Estimated by a model fitted to DFT

1. interface between Os (0001) and Sn-ended SrSnO3 (010): ML-estimated r2SCAN+rVV10 (remark: this method failed a lab check: a work of adhesion's change between two substrates) work of separation 2.4 J/m²
2. CaWO4 (001) covered by tetragonal HfO2 (001): ML-estimated r2SCAN+rVV10 work of separation 2.4 J/m²
3. cubic CuI (110) covered by DyNiSb (110): ML-estimated r2SCAN+rVV10 work of separation 1.4 J/m²
4. Pb (100) covered by MgCu2 (110): ML-estimated r2SCAN+rVV10 work of separation 1.9 J/m²
5. Nb5N6 (0001) covered by ZrB2 (10-11): ML-estimated r2SCAN+rVV10 work of separation 2.7 J/m²
6. Na2Se (111) covered by Mg (0001): ML-estimated r2SCAN+rVV10 (remark: this method failed a lab check: work of separation) work of separation 0.3 J/m²
7. PaN (111) covered by HoHg (100): ML-estimated r2SCAN+rVV10 work of separation 3 J/m²
8. interface between Be (0001) and MgF2 (110): ML-estimated r2SCAN+rVV10 (remark: this method failed a lab check: a work of adhesion's change between two substrates) work of separation 0.5 J/m²
9. RbErS2 (10-11) covered by PaAs2 (001): ML-estimated r2SCAN+rVV10 (remark: this method failed a lab check: work of separation) work of separation 0.6 J/m²
10. Bi2O3 (010) covered by TiO2 (100) [P4_2/mnm]: ML-estimated r2SCAN+rVV10 work of separation 0.6 J/m²
11. Cs2SnCl6 (111) covered by BeSe (111)A: ML-estimated r2SCAN+rVV10 work of separation 0.4 J/m²
12. Cmcm V2B3(111) on P-3m1 Sb2Te(0001): ML-estimated r2SCAN+rVV10 work of separation 1.3 J/m²
13. Ru5Si3 (010) covered by PaAs (100): ML-estimated r2SCAN+rVV10 work of separation 3.4 J/m²
14. Rh (111) covered by ScPd3 (100): ML-estimated r2SCAN+rVV10 work of separation 4.4 J/m²
15. ScAlN2 (100) [wurtzite (11-20)] covered by Ti3Al (0001): ML-estimated r2SCAN+rVV10 (remark: this method failed a lab check: work of separation) work of separation 3.2 J/m²
16. LuIr2 (110) covered by Ni (100): ML-estimated r2SCAN+rVV10 work of separation 4.1 J/m²
17. KSnAs (10-10) covered by CuSe2 (101): ML-estimated r2SCAN+rVV10 (remark: this method failed a lab check: work of separation) work of separation 0.8 J/m²
18. P63/mmc Cd(10-10) on Fm-3m CoSi2(111): ML-estimated r2SCAN+rVV10 work of separation 1.6 J/m²
19. TbZn (110) covered by Pd3Sn (100): ML-estimated r2SCAN+rVV10 work of separation 3.7 J/m²
20. P63/mmc Nb2GaC(10-10) on Immm K2PtS2(011): ML-estimated r2SCAN+rVV10 (remark: this method failed a lab check: work of separation) work of separation 0.6 J/m²
21. P21/m HfSe3(10-1) on Pca21 ZrO2(100): ML-estimated r2SCAN+rVV10 work of separation 0.8 J/m²
22. CaZn2P2 (10-11) covered by LaSeF (0001): ML-estimated r2SCAN+rVV10 work of separation 0.7 J/m²
23. UO2F2 (0001) covered by RuAl (100): ML-estimated r2SCAN+rVV10 (remark: this method failed a lab check: work of separation) work of separation 1.4 J/m²
24. interface between Na (110) and WSi2 (001): ML-estimated r2SCAN+rVV10 (remark: this method has passed no lab check, and failed one on pairs that react) work of separation 1.5 J/m²
25. Al (111) covered by Ba2Nb5O9 (001): ML-estimated r2SCAN+rVV10 work of separation 1.1 J/m²
26. ilmenite-type CaSnO3 (01-12) covered by AlN (0001)A: ML-estimated r2SCAN+rVV10 work of separation 2.3 J/m²
27. LaYO3 (001) covered by NiB (010): ML-estimated r2SCAN+rVV10 (remark: this method failed a lab check: work of separation) work of separation 1.4 J/m²
28. Fd-3m Fe3O4(111) on P6/mmm TaB2(0001): ML-estimated r2SCAN+rVV10 work of separation 3.3 J/m²
29. XeF4 (10-2) covered by HfIr3 (100): ML-estimated r2SCAN+rVV10 (remark: this method failed a lab check: work of separation) work of separation 5.2 J/m²
30. PrMg2 (110) covered by HgIn (01-12): ML-estimated r2SCAN+rVV10 work of separation 2.1 J/m²
31. NaTlO2 (10-14) covered by Rh (100): ML-estimated r2SCAN+rVV10 (remark: this method failed a lab check: work of separation) work of separation 1.9 J/m²
32. Pt (111) covered by CrB4 (100): ML-estimated r2SCAN+rVV10 work of separation 4.5 J/m²